Values estimated by a neural network (not first-principles results):

When a MoO₃(100)/orthorhombic GeTe(010) junction is calculated with ML-r2SCAN+rVV10 (remark: this method failed a lab check), the work of separation is 0.33 J/m^2. When an Ag₂ZnSiO₄(010)/rhombohedral Al₂O₃(01-12) junction is calculated with ML-r2SCAN+rVV10 (remark: this method failed a lab check), the work of separation is 1.55 J/m^2. We ran ML-r2SCAN+rVV10 on a ZrNi₃(10-10)/tetragonal BaTiO₃(110) junction, coincidence cell 2 (remark: this method failed a lab check) and found that its work of separation is 1.97 J/m^2. When a Ta₂C(01-11)/SrSe(100) junction is calculated with ML-r2SCAN+rVV10 (remark: this method failed a lab check), the work of separation is 0.97 J/m^2. When I41/amd YSi2(001) on Pnma SrZrO3(010) is calculated with ML-r2SCAN+rVV10 (remark: this method failed a lab check), the work of separation is 1.30 J/m^2. When P-3m1 Ta2C(0001) on Pm-3m Ba3SnO(111) is calculated with ML-r2SCAN+rVV10 (remark: this method failed a lab check), the work of separation is 2.34 J/m^2. We ran ML-r2SCAN+rVV10 on Immm RbO(011) on Ibam Na3AgO2(001) (remark: this method failed a lab check) and found that its work of separation is 0.48 J/m^2. We ran ML-r2SCAN+rVV10 on F-43m TiCoSb(110) on P-6m2 NbN(10-10) (remark: this method failed a lab check) and found that its work of separation is 2.41 J/m^2. We ran ML-r2SCAN+rVV10 on P6/mmm TaB2(10-11) on P43212 ZnP2(001) (remark: this method failed a lab check) and found that its work of separation is 1.17 J/m^2. We ran ML-r2SCAN+rVV10 on a WN(0001)/SrMg₂As₂(10-11) junction, coincidence cell 3 (remark: this method failed a lab check) and found that its work of separation is 1.81 J/m^2. When a body-centered cubic W(110)/MgPd(111) junction is calculated with ML-r2SCAN+rVV10 (remark: this method failed a lab check), the work of separation is 3.57 J/m^2. We ran ML-r2SCAN+rVV10 on a Ca₃PN(110)/TiNiSn(110) junction (remark: this method failed a lab check) and found that its work of separation is 1.62 J/m^2. We ran ML-r2SCAN+rVV10 on a TaC(100)/tetragonal GeO₂(110) junction (remark: this method failed a lab check) and found that its work of separation is 1.36 J/m^2. We ran ML-r2SCAN+rVV10 on a CuAl₂(110)/cubic C(110) junction (remark: this method failed a lab check) and found that its work of separation is 3.86 J/m^2. When a HfB₁₂(100)/AlP(110) junction is calculated with ML-r2SCAN+rVV10 (remark: this method failed a lab check), the work of separation is 1.91 J/m^2. When a NaLuS₂(10-14)/FeSn(10-10) junction is calculated with ML-r2SCAN+rVV10 (remark: this method failed a lab check), the work of separation is 0.81 J/m^2. We ran ML-r2SCAN+rVV10 on an AgGaS₂(101)/Bi₂OS₂(001) junction (remark: this method failed a lab check) and found that its work of separation is 0.44 J/m^2. We ran ML-r2SCAN+rVV10 on an AuZn(110)/FeAs₂(010) junction, coincidence cell 2 (remark: this method failed a lab check) and found that its work of separation is 1.56 J/m^2. We ran ML-r2SCAN+rVV10 on a MoSi₂(001)/MnGa(001) junction (remark: this method failed a lab check) and found that its work of separation is 3.99 J/m^2. When a Li(110)/SrAu₂O₄(110) junction is calculated with ML-r2SCAN+rVV10 (remark: this method failed a lab check), the work of separation is 4.67 J/m^2. We ran ML-r2SCAN+rVV10 on a NiSi₂(110)/SrTiO₃(100) junction (remark: this method failed a lab check) and found that its work of separation is 1.03 J/m^2. We ran ML-r2SCAN+rVV10 on a ZnTe(110)/ZrSiO₄(110) junction (remark: this method failed a lab check) and found that its work of separation is 0.34 J/m^2. When a Ti₃O(10-10)/ZnGeAs₂(110) junction is calculated with ML-r2SCAN+rVV10 (remark: this method failed a lab check), the work of separation is 2.91 J/m^2. We ran ML-r2SCAN+rVV10 on a rhombohedral GeTe(11-20)/Ca₂ZnN₂(001) junction (remark: this method failed a lab check) and found that its work of separation is 0.71 J/m^2.